# Output of a DFT surrogate for real and hypothetical materials (not first-principles results)

NdHg(110) [Pm-3m]/Zr3GeO8(101) [I-42m] stack / ML-r²SCAN+rVV10 with HSE06 band edges (remark: this method failed a lab check; 4f levels left out) / Schottky barrier to the conduction band 1.04 eV
Au(111) [Fm-3m]/LaN(100) [Fm-3m] stack / ML-r²SCAN+rVV10 with HSE06 band edges (remark: this method failed a lab check) / Schottky barrier to the conduction band -0.05 eV
P6222 TaGe2(10-10) on R-3m Bi2Te2Se(0001) / ML-r²SCAN+rVV10 with HSE06 band edges (remark: this method failed a lab check) / Schottky barrier to the conduction band -0.72 eV
CaTi2O4(001) [Cmcm]/InN(0001)A [P6_3mc] stack / ML-r²SCAN+rVV10 with HSE06 band edges (remark: this method failed a lab check) / Schottky barrier to the conduction band -0.67 eV
Ti(0001) [P6_3/mmc]/CaCN2(01-12) [R-3m] stack / ML-r²SCAN+rVV10 with HSE06 band edges (remark: this method failed a lab check) / Schottky barrier to the conduction band 1.42 eV
YIr2(100) [Fd-3m]/GeS2(001) [P2_1/c] stack / ML-r²SCAN+rVV10 with HSE06 band edges (remark: this method failed a lab check) / Schottky barrier to the conduction band 1.39 eV
Gd2BiO2(001) [I4/mmm]/Cu2CdSiTe4(001) [I-42m] stack / ML-r²SCAN+rVV10 with HSE06 band edges (remark: this method failed a lab check; 4f levels left out) / Schottky barrier to the conduction band 0.70 eV
ScRh3(111) [Pm-3m]/Na2Te(111) [Fm-3m] stack / ML-r²SCAN+rVV10 with HSE06 band edges (remark: this method failed a lab check) / Schottky barrier to the conduction band 0.26 eV
Al(111) [Fm-3m]/AgCd2GaS4(100) [Pmn2_1] stack, fit 2 / ML-r²SCAN+rVV10 with HSE06 band edges (remark: this method failed a lab check) / Schottky barrier to the conduction band 0.41 eV
P-6m2 ZrTe(10-11) on Aem2 Bi2TeO5(100) / ML-r²SCAN+rVV10 with HSE06 band edges (remark: this method failed a lab check) / Schottky barrier to the conduction band 0.73 eV
YPt3(100) [Pm-3m]/Ge2Sb2Te5(0001) [P-3m1] stack / ML-r²SCAN+rVV10 with HSE06 band edges (remark: this method failed a lab check) / Schottky barrier to the conduction band 0.17 eV
MnPd(001) [P4/mmm]/6H SiC(10-10) stack / ML-r²SCAN+rVV10 with HSE06 band edges (remark: this method failed a lab check) / Schottky barrier to the conduction band 1.54 eV
Ni3P(100) [I-4]/Sn2S3(001) [Pnma] stack / ML-r²SCAN+rVV10 with HSE06 band edges (remark: this method failed a lab check) / Schottky barrier to the conduction band 0.54 eV
Rh(111) [Fm-3m]/LaRhO3(001) [Pnma] stack / ML-r²SCAN+rVV10 with HSE06 band edges (remark: this method failed a lab check) / Schottky barrier to the conduction band 0.98 eV
I4/mmm WSi2(110) on Fm-3m NaCl(100) / ML-r²SCAN+rVV10 with HSE06 band edges (remark: this method failed a lab check) / Schottky barrier to the conduction band 2.48 eV
YSe(100) [Fm-3m]/LaCuOS(001) [P4/nmm] stack / ML-r²SCAN+rVV10 with HSE06 band edges (remark: this method failed a lab check) / Schottky barrier to the conduction band 1.01 eV
TaN(100) [Fm-3m]/AlInN2(010) [Pmc2_1] [wurtzite (10-10)] stack / ML-r²SCAN+rVV10 with HSE06 band edges (remark: this method failed a lab check) / Schottky barrier to the conduction band 0.48 eV
Al(110) [Fm-3m]/LaRhO3(100) [Pnma] stack / ML-r²SCAN+rVV10 with HSE06 band edges (remark: this method failed a lab check) / Schottky barrier to the conduction band 0.73 eV
BaNbO3(110) [Pm-3m]/CaTiO3(001) [Pnma] stack / ML-r²SCAN+rVV10 with HSE06 band edges (remark: this method failed a lab check) / Schottky barrier to the conduction band 0.22 eV
Im-3m Mo(110) on Fm-3m CaS(100) / ML-r²SCAN+rVV10 with HSE06 band edges (remark: this method failed a lab check) / Schottky barrier to the conduction band 0.39 eV
Fm-3m Pt(110) on F-43m BN(110) / ML-r²SCAN+rVV10 with HSE06 band edges (remark: this method failed a lab check) / Schottky barrier to the conduction band 3.35 eV
WN(10-12) [P-6m2]/BAs(110) [F-43m] stack / ML-r²SCAN+rVV10 with HSE06 band edges (remark: this method failed a lab check) / Schottky barrier to the conduction band 1.38 eV
TaC(100) [Fm-3m]/Al2O3(01-12) [R-3c] stack, fit 2 / ML-r²SCAN+rVV10 with HSE06 band edges (remark: this method failed a lab check) / Schottky barrier to the conduction band 3.60 eV
MoO2(010) [P2_1/c]/SrSi6N8(100) [Imm2] stack / ML-r²SCAN+rVV10 with HSE06 band edges (remark: this method failed a lab check) / Schottky barrier to the conduction band 2.27 eV